amorphous silicon boron calcium oxynitride (Si0.6B0.23Ca0.17O1.269N0.298) | ML-r²SCAN+rVV10 (remark: a learned potential made the glass) | Young's modulus 76 GPa
ordered Mg0.5Zn0.5P2 in P41 | ML-r²SCAN+rVV10 (remark: without LO-TO splitting) | ω_max(Γ) 479 cm⁻¹
Au(001) on CaTiO3(001) (orthorhombic perovskite structure) | ML-r²SCAN+rVV10 with HSE06 band edges | Schottky barrier height for electrons 0.78 eV
LaBi2Te4I in P63mc, (10-10) surface, from the bulk band edges | ML-hybrid DFT (HSE06) | VBM depth below vacuum 5.57 eV
Ca4Br2S3 in C2/c, at a temperature of 300 K | ML-DFT (r2SCAN) | κ_L (isotopically pure) 2.82 W/mK
ScMg2Ca6 in P6/mmm | ML-DFT (r2SCAN) | K_0 23.0 GPa
amorphous B0.64Fe0.34N0.02 (2.503 g/cm3) | ML-DFT (r2SCAN) (remark: a learned potential made the glass) | static dielectric constant 16.5
cubic MgAu (100)/tetragonal Sr2TiO4 (001) Schottky contact | ML-r²SCAN+rVV10 with HSE06 band edges (remark: this method failed a lab check) | Schottky barrier height for electrons 0.12 eV
PaPuS3 in Pnma | ML-hybrid DFT (HSE06) | predicted electronic band gap 0.00 eV
K2V2Fe4PbO18 in P1 | ML-hybrid DFT (HSE06) | predicted electronic band gap 2.46 eV
LaCo4Ni in P-6m2 | ML-DFT (r2SCAN) (remark: without LO-TO splitting) | ω_max(Γ) 299 cm⁻¹
Cs4SnSe4 in Pnma | ML-r²SCAN+rVV10 | static dielectric constant 7.8
Mn8Co2BiSb7 in Imm2, neutral cobalt-site vacancy, under cobalt-rich conditions | ML-DFT (r2SCAN) | E_form 0.29 eV
As2Te3(111) surface in I213 | ML-DFT (r2SCAN) | specific surface energy 0.13 J m-2
CaF2 in P42/mnm, fluorine self-interstitial | ML-hybrid DFT (HSE06) (remark: further charges may be stable) | (+1/0) CTL above the VBM 0.37 eV
MgV2F12 in Ibam | ML-r²SCAN+U and HSE06 | static dielectric constant 5.30